Surrogate-model predictions

* CoSi(100) grown on Ru2B3(10-10): ML-r2SCAN+rVV10 work of separation (WoS) 3.88 J m⁻²
* F-43m LiZnN(100) on Pmn21 AgCd2GaS4(100): ML-r2SCAN+rVV10 work of separation (WoS) 0.82 J m⁻²